Surrogate-model predictions

## P6222 NbSi2(0001) on F-43m LiAlSi(100)
estimated r²SCAN+rVV10 results
remark: this method failed a lab check: work of separation
work of separation: 2.5 J/m²